Estimated by a model fitted to DFT

compound; case; method; energy released by the reaction Ag_C(+1) + Ga_Si(-1) → Ag_C–Ga_Si(0) [eV]
4H-SiC; Ag on the C site next to substitutional Ga on the Si sublattice; estimated HSE06; 1.13